## MgTi2Se4 (#12)
ML-r2SCAN results
highest plasma frequency: 1.08 eV

## TaV4Si6 (#194)
ML-r2SCAN results
highest plasma frequency: 2.88 eV

## YAl2Ge2 (P-3m1)
ML-r2SCAN results
highest plasma frequency: 5.80 eV

## HfCo2SiC (Cmcm)
ML-r2SCAN results
highest plasma frequency: 2.35 eV

## LaRu2Sb2 (#129)
ML-r2SCAN results
highest plasma frequency: 3.89 eV

## Ca3Pd2 (Cmmm)
ML-r2SCAN results
highest plasma frequency: 3.57 eV

## Ag3PtAl3Si2 (#71)
ML-r2SCAN results
highest plasma frequency: 5.97 eV

## Ca3YIn2 (#26)
ML-r2SCAN results
highest plasma frequency: 2.19 eV

## Pd3AgSb8 (#148)
ML-r2SCAN results
highest plasma frequency: 3.48 eV

## Ba2CaPd9 (#166)
ML-r2SCAN results
highest plasma frequency: 2.75 eV

## SrY2Cu (#123)
ML-r2SCAN results
highest plasma frequency: 3.19 eV

## Tc3Zn2Cd4 (#12)
ML-r2SCAN results
highest plasma frequency: 3.84 eV

## Ti8CuSb2 (#12)
ML-r2SCAN results
highest plasma frequency: 1.70 eV

## CaScAu (#129)
ML-r2SCAN results
highest plasma frequency: 3.31 eV

## ScPd6Cu (P4/mmm)
ML-r2SCAN results
highest plasma frequency: 4.68 eV

## Yb2Sc5Ga10Sn (#140)
ML-r2SCAN results
highest plasma frequency: 2.58 eV